Machine-learning estimates, not calculations

Formula	Space group	System	Theory	Result
alpha-SnO	-	Cl_O-V_O pair	estimated HSE06	binding energy for all-neutral constituents 0.25 eV
TiO2	I41/amd	Se atom at an interstitial site [+6], anatase	surrogate r2SCAN	diffusion barrier 2.35 eV
bixbyite Y2O3	-	As substituting for O and Zn at a site normally held by Y on neighbouring sites	ML-HSE06	binding energy for As_O(+1) + Zn_Y(-1) → As_O–Zn_Y(0) 1.93 eV
CaF2	Fm-3m	calcium vacancy next to a nitrogen atom at an interstitial site	ML-HSE06	neutral binding energy 6 eV